Machine-learning estimates, not calculations

Calculations on vacancy-assisted diffusion of substitutional Nb on Zn sites in zinc(II) oxide (ZnO) (1+ charge state) with ML-estimated r2SCAN meta-GGA yield a migration barrier of 1.92 eV.

With surrogate r2SCAN meta-GGA, we obtain for Mn migration by the vacancy mechanism in TaC [Fm-3m] (rock-salt, on C's site, paired with a vacancy of C) a migration barrier of 4.12 eV.

Calculations on As hopping between interstitial positions in corundum aluminium oxide [R-3c] (3+ charge state) with ML-estimated HSE06 hybrid DFT yield a migration barrier of 2.91 eV.

With surrogate r2SCAN meta-GGA, we obtain for vacancy-assisted diffusion of substitutional Cr on Ru sites in ruthenium metal (Ru) a migration barrier of 2.15 eV.

Calculations on S hopping between interstitial positions in diamond-cubic carbon [Fd-3m] (2- charge state) with surrogate r2SCAN meta-GGA yield a migration barrier of 3.44 eV.

With estimated r2SCAN meta-GGA, we obtain for Br hopping between interstitial positions in bixbyite scandium(III) oxide [Ia-3] (1+ charge state) a migration barrier of 1.57 eV.

Calculations on Ta hopping between interstitial positions in ordered zinc-blende Si0.5Ge0.5 [F-43m] (1- charge state) with surrogate r2SCAN meta-GGA yield a migration barrier of 2.03 eV.

With ML-HSE06 hybrid DFT, we obtain for Zr hopping between interstitial positions in indium(III) phosphide (InP) (2+ charge state) a migration barrier of 1.59 eV.

With surrogate r2SCAN meta-GGA, we obtain for N hopping between interstitial positions in 4H-silicon carbide [P63mc] (2- charge state) a migration barrier of 2.17 eV.

With surrogate HSE06 hybrid DFT, we obtain for vacancy-assisted diffusion of substitutional Ca on B sites in zinc-blende boron arsenide [F-43m] (4- charge state) a migration barrier of 3.91 eV.

Calculations on Be hopping between interstitial positions in α-quartz silicon dioxide [P3221] (neutral charge state) with ML-estimated r2SCAN meta-GGA yield a migration barrier of 1.4 eV.

With ML-r2SCAN meta-GGA, we obtain for Au hopping between interstitial positions in silicon (Si) (neutral charge state) a migration barrier of 0.29 eV.

With ML-r2SCAN meta-GGA, we obtain for S hopping between interstitial positions in fluorite-type calcium fluoride [Fm-3m] (2- charge state) a migration barrier of 1.04 eV.

With surrogate r2SCAN meta-GGA, we obtain for Y migration by the vacancy mechanism in ZnTe [F-43m] (zinc-blende, on Zn's site, paired with a vacancy of Zn, charge -1) a migration barrier of 1.47 eV.

Calculations on Fe hopping between interstitial positions in ordered zinc-blende In0.5Ga0.5As [P-4m2] (3+ charge state) with ML-estimated r2SCAN meta-GGA yield a migration barrier of 0.86 eV.

Calculations on Cr hopping between interstitial positions in cuprite dicopper oxide [Pn-3m] (3+ charge state) with surrogate r2SCAN meta-GGA yield a migration barrier of 0.83 eV.

Calculations on Br migration by the vacancy mechanism in Ga2O3 [C2/m] (β-phase, on O's site, paired with a vacancy of O, charge +1) with ML-predicted r2SCAN meta-GGA yield a migration barrier of 3.7 eV.

With ML-predicted HSE06 hybrid DFT, we obtain for Mo hopping between interstitial positions in cadmium telluride (CdTe) (1+ charge state) a migration barrier of 0.82 eV.

Calculations on vacancy-assisted diffusion of substitutional P on N sites in β-silicon nitride [P63/m] (3+ charge state) with surrogate HSE06 hybrid DFT yield a migration barrier of 3.79 eV.

Calculations on Ta hopping between interstitial positions in germanium (Ge) (2+ charge state) with ML-r2SCAN meta-GGA yield a migration barrier of 1.72 eV.

With ML-predicted r2SCAN meta-GGA, we obtain for I hopping between interstitial positions in rhombohedral yttrium oxyfluoride [R-3m] (1- charge state) a migration barrier of 1.31 eV.

With estimated HSE06 hybrid DFT, we obtain for Re hopping between interstitial positions in hexagonal boron nitride [P63/mmc] (neutral charge state) a migration barrier of 0.5 eV.

Calculations on Zn hopping between interstitial positions in tetragonal zirconium oxide [P42/nmc] (neutral charge state) with estimated HSE06 hybrid DFT yield a migration barrier of 1.33 eV.

Calculations on Fe hopping between interstitial positions in rutile germanium oxide [P42/mnm] (1+ charge state) with ML-predicted r2SCAN meta-GGA yield a migration barrier of 0.37 eV.

Calculations on vacancy-assisted diffusion of substitutional I on O sites in rutile titania [P42/mnm] (1+ charge state) with surrogate r2SCAN meta-GGA yield a migration barrier of 2.61 eV.

Calculations on Fe migration by the vacancy mechanism in ZnSe [F-43m] (zinc-blende, on Zn's site, paired with a vacancy of Zn, charge +1) with surrogate r2SCAN meta-GGA yield a migration barrier of 1.67 eV.

Calculations on vacancy-assisted diffusion of substitutional C on O sites in zircon-type ZrSiO4 [I41/amd] (neutral charge state) with surrogate r2SCAN meta-GGA yield a migration barrier of 2.22 eV.

With ML-estimated r2SCAN meta-GGA, we obtain for Br hopping between interstitial positions in hexagonal lanthanum(III) oxide [P-3m1] (1+ charge state) a migration barrier of 1.12 eV.

With ML-r2SCAN meta-GGA, we obtain for vacancy-assisted diffusion of substitutional Fe on Sn sites in rutile stannic oxide [P42/mnm] (3- charge state) a migration barrier of 2.85 eV.

Calculations on Sn hopping between interstitial positions in orthorhombic yttrium trifluoride [Pnma] (2+ charge state) with ML-predicted r2SCAN meta-GGA yield a migration barrier of 1.39 eV.

With ML-estimated r2SCAN meta-GGA, we obtain for Cr hopping between interstitial positions in garnet Y3Al5O12 [Ia-3d] (2+ charge state) a migration barrier of 0.87 eV.

Calculations on vacancy-assisted diffusion of substitutional Cd on Al sites in aluminum nitride (AlN) (4- charge state) with surrogate r2SCAN meta-GGA yield a migration barrier of 2.4 eV.